# Surrogate-model predictions for known or invented materials (not calculations)

Q: What does ML-r2SCAN+U give for AgSnCrF6 in C2/c?
A: The vibrational free energy (50 K) is 43.7 meV/atom.

Q: What does ML-r2SCAN give for NiCN<sub>2</sub> (nickel cyanamide) in #166?
A: The vibrational free energy (50 K) is 106.1 meV/atom.

Q: What does ML-r2SCAN+rVV10 give for Mn2FeF8 in I-42m?
A: The vibrational free energy (50 K) is 51.0 meV/atom.

Task: estimate the ML-r2SCAN+rVV10 result for CsDyCdTe<sub>3</sub> in #63.
Answer: vibrational free energy (50 K) 14.5 meV/atom

Task: estimate the ML-r2SCAN result for SbO(AsO<sub>4</sub>) in #15.
Answer: vibrational free energy (50 K) 79.0 meV/atom

Task: estimate the ML-r2SCAN result for Lu2Ge2O7 in P21/c.
Answer: vibrational free energy (50 K) 69.3 meV/atom

Task: estimate the ML-r2SCAN+U result for AgCuScF<sub>6</sub> in #15.
Answer: vibrational free energy (50 K) 45.3 meV/atom

Task: estimate the ML-r2SCAN+rVV10 result for Ag2HgSnTeSe3 in Cm.
Answer: vibrational free energy (50 K) 17.1 meV/atom

Q: What does ML-r2SCAN+rVV10 give for TaNb3Sn2O12 in Pna21?
A: The vibrational free energy (50 K) is 64.4 meV/atom.

Q: What does ML-r2SCAN give for ordered Zn<sub>0.5</sub>Cd<sub>0.5</sub>S in #8?
A: The vibrational free energy (50 K) is 34.5 meV/atom.

Task: estimate the ML-r2SCAN result for LaInS<sub>2</sub> in #62.
Answer: vibrational free energy (50 K) 26.6 meV/atom

Q: What does ML-r2SCAN give for HfTeO<sub>5</sub> in #2?
A: The vibrational free energy (50 K) is 73.2 meV/atom.